Surrogate-model predictions

hexagonal YGa₂(112̄0) deposited on bcc Ta(111) was studied in estimated r2SCAN+rVV10, where its separation work equals 3.3 J/m2. I4/mmm WSi2(001) on P63/mmc AuSn(10-10) was studied in estimated r2SCAN+rVV10, where its separation work equals 1.9 J/m2. Within estimated r2SCAN+rVV10, hexagonal Hf₅Al₃N(101̄0) deposited on cubic Li₂AgSb(110) (remark: this method failed a lab check: work of separation) is found to have a separation work of 2 J/m2. fcc Pd(100) deposited on γ-Bi₂MoO₆(100) was studied in estimated r2SCAN+rVV10 (remark: this method failed a lab check: work of separation), where its separation work equals 1.3 J/m2.